Estimated by a model fitted to DFT

| crystal | theory | work of separation [J/m²] |
|---|---|---|
| P213 PdGa(111) on I4/mmm In(101) | ML-predicted r²SCAN+rVV10 | 2.22 |